# Output of a DFT surrogate

compound	symmetry	theory	ε<sub>2</sub>^inter(1 eV)
tetragonal AlHf<sub>2</sub>InNi<sub>2</sub>Pd<sub>2</sub>	P-4m2, tetragonal	ML-DFT (r2SCAN)	26.3
tetragonal As<sub>3</sub>Cu<sub>4</sub>GeSr<sub>2</sub>	P-4m2, tetragonal	ML-DFT (r2SCAN)	23.1
Sc2Ni2Ir	C2/m	ML-DFT (r2SCAN)	37.3
tetragonal Ga<sub>12</sub>In<sub>3</sub>Sn	P4/mmm, tetragonal	ML-DFT (r2SCAN)	73
hexagonal Al<sub>4</sub>Ca<sub>2</sub>Mg<sub>8</sub>ScTi	P6<sub>3</sub>/mmc, hexagonal	ML-DFT (r2SCAN)	41.6
monoclinic Mo<sub>2</sub>N<sub>3</sub>Ru<sub>2</sub>Ti<sub>2</sub>W<sub>2</sub>Zr<sub>3</sub>	Cm, monoclinic	ML-DFT (r2SCAN)	38.3
hexagonal Ca<sub>18</sub>Cu<sub>15</sub>Ir<sub>2</sub>Mn	P6<sub>3</sub>/mmc, hexagonal	ML-DFT (r2SCAN)	34.7
ZrAlSi2	Cmcm	ML-DFT (r2SCAN)	26.7
orthorhombic Al<sub>5</sub>Ba<sub>6</sub>Hf	Immm, orthorhombic	ML-DFT (r2SCAN)	27.8
monoclinic Ag<sub>4</sub>Ga<sub>7</sub>La<sub>3</sub>	Cm, monoclinic	ML-DFT (r2SCAN)	44.4
Si4Pd5Ag	Pmmm	ML-DFT (r2SCAN)	30.1
orthorhombic IrSbTi	Pnma, orthorhombic	ML-DFT (r2SCAN)	30.0
SrLa5Ga6Pd10	P4/nmm	ML-DFT (r2SCAN)	30.4
tetragonal Al<sub>8</sub>Au<sub>4</sub>CaGe	I4/mmm, tetragonal	ML-DFT (r2SCAN)	27.7
monoclinic Cd<sub>2</sub>Cu<sub>9</sub>S<sub>24</sub>Zn	C2/m, monoclinic	ML-DFT (r2SCAN)	8.2
tetragonal In<sub>2</sub>Ru<sub>3</sub>Y<sub>12</sub>	I4/mmm, tetragonal	ML-DFT (r2SCAN)	32.9
monoclinic Al<sub>2</sub>RhTe<sub>4</sub>	C2/m, monoclinic	ML-DFT (r2SCAN)	9.2
monoclinic Ba<sub>2</sub>Ca<sub>3</sub>Zn<sub>3</sub>	Pm, monoclinic	ML-DFT (r2SCAN)	31.9
Y4SiBiTe2	P2/m	ML-r2SCAN+rVV10	1.36
Zr6RuIr5	P2/m	ML-DFT (r2SCAN)	30.7
cubic GeMg<sub>5</sub>Pt<sub>21</sub>Y<sub>3</sub>	F-43m, cubic	ML-DFT (r2SCAN)	42.6
tetragonal Ag<sub>10</sub>Mg<sub>5</sub>Ta<sub>3</sub>W<sub>6</sub>	I4/mmm, tetragonal	ML-DFT (r2SCAN)	42.2
tetragonal Bi<sub>4</sub>In<sub>4</sub>Pb	I4/m, tetragonal	ML-DFT (r2SCAN)	72
trigonal Ba<sub>2</sub>Cu<sub>4</sub>Ga<sub>3</sub>Sn	P-3m1, trigonal	ML-DFT (r2SCAN)	33.8
Ni5RuMg6	Cmmm	ML-DFT (r2SCAN)	36.7
Y4Fe9AsP	Amm2	ML-DFT (r2SCAN)	38.3
CaGdTl2	Amm2	ML-DFT (r2SCAN)	32.3
tetragonal Ag<sub>4</sub>Pd<sub>4</sub>Ti	I4/mmm, tetragonal	ML-DFT (r2SCAN)	35.0
monoclinic Pb<sub>2</sub>Sn<sub>3</sub>Y<sub>5</sub>	Cm, monoclinic	ML-DFT (r2SCAN)	22.4
Na3MgFe4O12	Im-3	ML-r2SCAN+U	7.7
orthorhombic Ga<sub>5</sub>IrNi<sub>3</sub>	Amm2, orthorhombic	ML-DFT (r2SCAN)	32.6
orthorhombic PdPt<sub>2</sub>Zn	Cmmm, orthorhombic	ML-DFT (r2SCAN)	33.7